Approximate values from a learned model.

| Compound | Space group | Functional | Remark | Relative change in magnetic moment per unit volumetric strain, (dM/M)/(dV/V) |
|---|---|---|---|---|
| monoclinic CaMnSi$_{11}$ | #12 | ML-DFT-r2SCAN | - | 2.80 |
| monoclinic MnAs$_{2}$S$_{6}$ | #15 | ML-r2SCAN+U | - | 0.13 |
| triclinic CuNi$_{9}$O$_{10}$ | #2 | ML-r2SCAN+U | - | 0.19 |
| La12Sc6Ta3NiPd | C2/m | ML-DFT-r2SCAN | - | 4.52 |
| trigonal Dy$_{2}$CuO$_{4}$ | #164 | ML-DFT-r2SCAN | 4f moments left out | 0.12 |
| Mn2ZnGa8 | P4/mmm | ML-DFT-r2SCAN | - | 1.24 |
| Fe6Ge2Sn | P-62m | ML-DFT-r2SCAN | - | 0.61 |
| hexagonal Sr$_{6}$IrSb$_{2}$ | #189 | ML-r2SCAN+rVV10 | - | 0.70 |
| cubic TiPtMn$_{2}$ | #225 | ML-DFT-r2SCAN | - | 0.79 |
| tetragonal Eu$_{3}$Cu$_{2}$Ni$_{2}$P$_{4}$ | #129 | ML-DFT-r2SCAN | - | 0.11 |
| monoclinic CsK$_{3}$V$_{2}$Bi$_{2}$Mo$_{3}$O$_{19}$ | #12 | ML-DFT-r2SCAN | - | 0.12 |
| triclinic VCoNi$_{2}$PO$_{8}$ | #2 | ML-r2SCAN+U | - | 0.07 |
| orthorhombic CsCuMo$_{3}$O$_{10}$ | #33 | ML-r2SCAN+U+rVV10 | - | 0.00 |
| tetragonal GaCrTaO$_{6}$ | #102 | ML-r2SCAN+U | - | 0.82 |
| tetragonal Dy$_{2}$Mo$_{2}$O$_{7}$ | #88 | ML-r2SCAN+U | 4f moments left out | 0.15 |
| triclinic NiTa$_{2}$F$_{12}$ | #2 | ML-r2SCAN+U+rVV10 | - | -0.05 |
| Ba5Ti4MnO15 | Cmmm | ML-r2SCAN+U | - | 0.52 |
| cubic Mn$_{5}$Rh$_{24}$ | #217 | ML-DFT-r2SCAN | - | 0.82 |
| Y2Co2In | Cmmm | ML-DFT-r2SCAN | - | 0.85 |
| HoCu2Te2Se2 | I-42m | ML-r2SCAN+rVV10 | 4f moments left out | 1.59 |
| tetragonal CdLaMn$_{2}$O$_{6}$ | #121 | ML-r2SCAN+U | - | 0.43 |
| orthorhombic TlEuPS$_{4}$ | #62 | ML-r2SCAN+rVV10 | - | 0.01 |
| Cu3Ni3Pd9Au4 | Cmc21 | ML-DFT-r2SCAN | - | 0.60 |
| orthorhombic Mn$_{4}$Zn$_{6}$Co$_{2}$Br | #36 | ML-DFT-r2SCAN | - | 0.51 |
| Ru3(P2O7)2 | P-1 | ML-r2SCAN+U | - | 0.13 |
| MnAs2Se2O10 | P-1 | ML-r2SCAN+U | - | 0.01 |
| CuCdIn4 | P4/mcc | ML-DFT-r2SCAN | - | 2.06 |
| tetragonal Ir$_{9}$MnB$_{6}$ | #87 | ML-DFT-r2SCAN | - | 0.68 |
| Y5Al2Si2Ru4C3 | P222 | ML-DFT-r2SCAN | - | 2.75 |
| rhombohedral CaMg$_{3}$Co$_{8}$ | #160 | ML-DFT-r2SCAN | - | 0.57 |
| rhombohedral Ba$_{3}$MnZn$_{8}$ | #160 | ML-DFT-r2SCAN | - | 0.31 |
| GdTa5TiSi12 | P4/nmm | ML-DFT-r2SCAN | - | 0.28 |